Surrogate-model predictions

Calculations on P-3m1 SiTe2(0001) on F-43m AgI(100) with ML-estimated r2SCAN+rVV10 (remark: this method failed a lab check: work of separation) yield a work of separation of 0.3 J m⁻².

Calculations on the Mo<sub>2</sub>C(101)/Ba<sub>2</sub>PbO<sub>4</sub>(112) interface with ML-estimated r2SCAN+rVV10 (remark: this method failed a lab check: work of separation) yield a work of separation of 3.34 J m⁻².

Calculations on the CaI<sub>2</sub>(0001)/MgGeP<sub>2</sub>(110) interface with ML-estimated r2SCAN+rVV10 yield a work of separation of 0.18 J m⁻².

With ML-estimated r2SCAN+rVV10, we obtain for the rutile-structured MgF<sub>2</sub>(100)–Au(111) interface (remark: this method failed a lab check: a work of adhesion's change between two substrates) a work of separation of 0.36 J m⁻².

Calculations on Fd-3m LuIr2(110) on R-3 SbI3(01-12) with ML-estimated r2SCAN+rVV10 (remark: this method failed a lab check: work of separation) yield a work of separation of 2.12 J m⁻².

With ML-estimated r2SCAN+rVV10, we obtain for P-3m1 NiTe2(0001) on Pm-3m TmAu(111) a work of separation of 1.96 J m⁻².

With ML-estimated r2SCAN+rVV10, we obtain for the Ag(100)/RbLuS<sub>2</sub>(10-14) interface (remark: this method failed a lab check: work of separation) a work of separation of 0.67 J m⁻².

Calculations on the Y<sub>2</sub>C(0001)/PdCu<sub>3</sub>(100) interface with ML-estimated r2SCAN+rVV10 yield a work of separation of 3.31 J m⁻².

With ML-estimated r2SCAN+rVV10, we obtain for I4122 CdAs2(100) on P3221 SiO2(10-10) a work of separation of 1.3 J m⁻².

With ML-estimated r2SCAN+rVV10, we obtain for La(001) on ZnF2(110) (rutile structure) (remark: this method failed a lab check: a work of adhesion's change between two substrates) a work of separation of 2.3 J m⁻².

With ML-estimated r2SCAN+rVV10, we obtain for the SrTiN<sub>2</sub>(001)/ZnAs<sub>2</sub>(100) interface a work of separation of 0.63 J m⁻².

With ML-estimated r2SCAN+rVV10, we obtain for the SnO<sub>2</sub>(100)/NaInS<sub>2</sub>(10-14) interface a work of separation of 0.45 J m⁻².